V5SbSi2(001) slab (space group I4/mcm) by ML-r²SCAN -> surface energy γ 1.93 J/m²
Nb2CS2/ML MoSSe (S side down) by ML-r2SCAN+rVV10 -> unrelaxed work of separation W_sep 0.35 J/m²